Estimates from a network trained on simulations for materials that may not exist (not first-principles results):

orthorhombic ZnHgSe2 (Cmme, no. 67) by ML-DFT (r2SCAN) -> r2SCAN gap without the coupling 0.8 eV
triclinic P12H25FO13 (P1, no. 1) by ML-DFT (r2SCAN) -> r2SCAN gap without the coupling 5.0 eV